These calculated values have been blurred a little, so none is exact.

For a system consisting of Hf replacing Ga adjacent to an O monovacancy (Hf(Ga)–V(O)) in beta-Ga₂O₃ (remark: Hf_Ga–v_O(+3) has rearranged away from the named sites), the approximate HSE06 metastable triple donor level (3+/2+) below Ec is 1.12 eV.
The approximate HSE06 result for the metastable double donor level (2+/+) below Ec of O replacing P adjacent to an In monovacancy (O(P)–V(In)) in ZB InP (remark: O_P–v_In(+2) can rearrange into a lower defect; O_P–v_In can rearrange into a lower defect; the host may rearrange around O_P–v_In(+2)) is about 0.70 eV.
System: the Sr₀.₅Pb₀.₅Hf₀.₂₅Ti₀.₇₅O₃/CaHfO₃ heterojunction grown on CaHfO₃(001) (remark: this method failed a lab check: barrier for electrons); functional: approximate dielectric-dependent hybrid+SOC; conduction band offset ΔEc (positive if lower in Sr₀.₅Pb₀.₅Hf₀.₂₅Ti₀.₇₅O₃): 2.46 eV.
With approximate r2SCAN+rVV10 with HSE06 band edges, the valence band offset ΔEv (positive if lower in GdTaO₄) for rhombohedral RbErO₂ (101̄4) deposited on monoclinic GdTaO₄ (010) (remark: 4f levels left out) is 1.91 eV.
The work of separation per unit area obtained with approximate r2SCAN+rVV10 for the orthorhombic Ag₂SiO₃ (001)/orthorhombic Rb₂ZnCl₄ (001) interface is 0.7 J/m^2.
Applied to the Ni₃Co/amorphous SiO₂ interface (remark: a learned potential made the glass; doubtful), approximate r2SCAN with HSE06 band edges gives the p-type Schottky barrier height as 5.1 eV.
Result for Mn substituting for Al, Ga or In at the In₀.₅Al₀.₅P/In₀.₅Ga₀.₅P(001) interface (1.55×10¹⁴ atoms/cm²), approximate HSE06 level, energy to transfer the dopant from the In₀.₅Ga₀.₅P interior to the interface: 0.00 eV.
For a system consisting of C replacing O adjacent to Fe replacing Ga (C(O)–Fe(Ga)) in β-Ga₂O₃ (C2/m) (remark: the host may rearrange around C_O–Fe_Ga(+5); C_O–Fe_Ga(+5) may not be converged), the approximate PBE0 binding energy Eb (energy released on pairing) for (C(O)-Fe(Ga))⁵⁺ formed from C(O)⁴⁺ + Fe(Ga)⁺ is 1.27 eV.
For the binding energy Eb (energy released on pairing) for neutral pair from neutral constituents of Sc on Ga's site next to interstitial H in wurtzite GaN (P63mc), approximate HSE06 yields about 0.79 eV.
Within approximate r2SCAN, the energy to transfer the dopant from the AlAs interior to the interface for H as an interstitial at the interface of AlAs on GaAs(001) (1.56×10¹⁴ per cm²) (remark: a nearly equal site gives another shift) comes to 0.09 eV.
For Al replacing Zn adjacent to a Te monovacancy (Al(Zn)–V(Te)) in zinc blende ZnTe (remark: the host may rearrange around Al_Zn–v_Te(-1); Al_Zn–v_Te can rearrange into a lower defect), approximate r2SCAN gives the transition level (+/−) above Ev as about 1.46 eV.
Turning to the HfSeS/WSeS vdW heterojunction, the approximate r2SCAN+rVV10 with HSE06 band edges conduction band offset ΔEc (positive if lower in WSeS) amounts to about -0.8 eV.
Density functional theory with approximate r2SCAN+rVV10 puts the work of separation per unit area for Fm-3m ThGe(100) on I-42d ZnSnSb2(100) (remark: this method failed a lab check: work of separation) at about 1.42 J/m^2.
When a tetragonal In (001)/tetragonal ZnIn₂Se₄ (100) Schottky contact (remark: this method failed a lab check: a barrier's change between two metals on one substrate) is treated with approximate r2SCAN+rVV10 with HSE06 band edges, the n-type Schottky barrier height is 0.2 eV.
